At the ML-r²SCAN+rVV10 with HSE06 band edges level, Sr3P4 (010) on a germanium (110) substrate shows a valence band step from the substrate to the film of -0.85 eV.
At the ML-r²SCAN+rVV10 with HSE06 band edges level, calcium molybdate (001) on an AlInP2 (112) [zincblende (110)] substrate shows a valence band step from the substrate to the film of -3.51 eV.
According to ML-r²SCAN+rVV10 with HSE06 band edges, magnesium fluoride (100) on a trigonal praseodymium(III) oxide (0001) substrate, fit 3 (remark: 4f levels left out) has a valence band step from the substrate to the film of -3.80 eV.
At the ML-r²SCAN+rVV10 with HSE06 band edges level, potassium bismuth sulfide (10-14) on a SrSi6N8 (110) substrate, fit 2 shows a valence band step from the substrate to the film of 0.20 eV.
According to ML-r²SCAN+rVV10 with HSE06 band edges, rubidium fluoride (100) on a copper indium diselenide (101) substrate has a valence band step from the substrate to the film of -2.88 eV.
According to ML-r²SCAN+rVV10 with HSE06 band edges, tetragonal lead titanate (210) on a BaPdS2 (110) substrate has a valence band step from the substrate to the film of -1.00 eV.
According to ML-r²SCAN+rVV10 with HSE06 band edges, sodium chloride (100) on a Si3Ge (112) [diamond structure (110)] substrate has a valence band step from the substrate to the film of -3.48 eV.
At the ML-r²SCAN+rVV10 with HSE06 band edges level, sodium bromide (100) on a silicon (111) substrate shows a valence band step from the substrate to the film of -3.31 eV.
According to ML-r²SCAN+rVV10 with HSE06 band edges, xenon (100) on a cubic cadmium sulfide (100) substrate has a valence band step from the substrate to the film of -2.12 eV.
At the ML-r²SCAN+rVV10 with HSE06 band edges level, potassium fluoride (100) on a copper indium sulfide (101) substrate shows a valence band step from the substrate to the film of -3.16 eV.
At the ML-r²SCAN+rVV10 with HSE06 band edges level, Si3Ge (110) [diamond structure (100)] on a silica (110) (I-42d) substrate shows a valence band step from the substrate to the film of 4.42 eV.
According to ML-r²SCAN+rVV10 with HSE06 band edges, hexagonal gallium nitride (11-20) on a strontium sulfide (100) substrate has a valence band step from the substrate to the film of 0.06 eV.
According to ML-r²SCAN+rVV10 with HSE06 band edges, tin selenide (010) (Cmcm) on a titanium trisulfide (001) substrate has a valence band step from the substrate to the film of 0.86 eV.
According to ML-r²SCAN+rVV10 with HSE06 band edges, praseodymium oxysulfide (0001) on a hexagonal copper(I) iodide (10-10) substrate (remark: 4f levels left out) has a valence band step from the substrate to the film of -1.15 eV.
According to ML-r²SCAN+rVV10 with HSE06 band edges, KNdS2 (10-14) on a cuprous oxide (110) substrate (remark: 4f levels left out) has a valence band step from the substrate to the film of -0.92 eV.
At the ML-r²SCAN+rVV10 with HSE06 band edges level, palladium thiophosphate (0001) on a gallium borate (10-11) substrate, fit 2 shows a valence band step from the substrate to the film of 1.45 eV.
At the ML-r²SCAN+rVV10 with HSE06 band edges level, magnesium fluoride (110) on a Sr2PdO3 (101) substrate shows a valence band step from the substrate to the film of -6.17 eV.
According to ML-r²SCAN+rVV10 with HSE06 band edges, lead telluride (100) on a Li2AgSb (100) substrate has a valence band step from the substrate to the film of -1.51 eV.
According to ML-r²SCAN+rVV10 with HSE06 band edges, calcium cyanamide (01-12) on a HgCdTe2 (100) [zincblende (110)] substrate has a valence band step from the substrate to the film of -1.09 eV.
At the ML-r²SCAN+rVV10 with HSE06 band edges level, barium hexafluoronickelate(IV) (11-20) on a copper gallium diselenide (110) substrate shows a valence band step from the substrate to the film of -3.18 eV.
According to ML-r²SCAN+rVV10 with HSE06 band edges, cubic carbon (111) on a Sr3GaN3 (0001) substrate has a valence band step from the substrate to the film of 0.00 eV.
According to ML-r²SCAN+rVV10 with HSE06 band edges, lithium hydroxide (001) on a barium telluride (100) substrate has a valence band step from the substrate to the film of -2.98 eV.
At the ML-r²SCAN+rVV10 with HSE06 band edges level, zinc tin phosphide (100) on a lithium orthoniobate (110) substrate shows a valence band step from the substrate to the film of 2.93 eV.
At the ML-r²SCAN+rVV10 with HSE06 band edges level, arsenic telluride (001) on a cubic hafnium oxide (110) substrate shows a valence band step from the substrate to the film of 2.54 eV.